| formula | space group | system | method | result |
|---|---|---|---|---|
| La₅Re₃Si₃IrAu | Cm | - | ML-r2SCAN | cohesive energy with SOC 5.7 eV/atom |
| Ba2LaYIn2 | P-1 | - | ML-r2SCAN | interband contribution to ε2 at 5 eV 4.5 |
| La3Ag8Al3 | C2/m | - | ML-r2SCAN | shear wave velocity 1.9 km/s |
| K₃Lu(SbO₄)₂ | P3̄ | neutral point defect V_O, O-rich | ML-r2SCAN | change in net magnetisation 0.0 μ_B |